Neural-network predictions (not first-principles results)

[ML-r2SCAN+rVV10] WCs2S4 [P-42m, tetragonal], T = 300 K: phonon thermal conductivity of the isotopically pure crystal = 0.6 W/m-K
[ML-r2SCAN+rVV10] Ag3Ga4LiO8 [I-42d, tetragonal], T = 300 K: phonon thermal conductivity of the isotopically pure crystal = 1.4 W/m-K
[ML-DFT-r2SCAN] Hf3La2As3N3 [C2, monoclinic], T = 300 K: phonon thermal conductivity of the isotopically pure crystal = 6 W/m-K
[ML-r2SCAN+rVV10] Cd4In2TeSe2S6 [I-4c2], at 300 K: phonon thermal conductivity of the isotopically pure crystal = 1.6 W/m-K
[ML-DFT-r2SCAN] AlZnON [Pmc21, orthorhombic], temperature: 300: Tr(κ_L)/3 of the isotopically pure material at 300 K (BTE, r2SCAN functional) = 29 W/m-K
[ML-r2SCAN+rVV10] SnGa2ZnAs4 [Pc, monoclinic]: Tr(κ_L)/3 of the isotopically pure material at 300 K (BTE, r2SCAN functional) = 20 W/m-K
[ML-r2SCAN+rVV10] Li4HgP2 [Cc]: Tr(κ_L)/3 of the isotopically pure material at 300 K (BTE, r2SCAN functional) = 1.4 W/m-K
[ML-r2SCAN+U] TaFeCo2O6 [R3, rhombohedral], T = 300 K: phonon thermal conductivity of the isotopically pure crystal = 6 W/m-K
[ML-DFT-r2SCAN] HfTiO4 [I41/a], temperature: 300: Tr(κ_L)/3 of the isotopically pure material at 300 K (BTE, r2SCAN functional) = 5 W/m-K
[ML-DFT-r2SCAN] LiPr2TaO6 [P21/c], temperature: 300: Tr(κ_L)/3 of the isotopically pure material at 300 K (BTE, r2SCAN functional) = 2.4 W/m-K
[ML-DFT-r2SCAN] MoTmO4Br [C2/m, monoclinic], T = 300 K: phonon thermal conductivity of the isotopically pure crystal = 1.5 W/m-K
[ML-DFT-r2SCAN] W2AmNaO8 [P63/m, hexagonal], T = 300 K: phonon thermal conductivity of the isotopically pure crystal = 1.9 W/m-K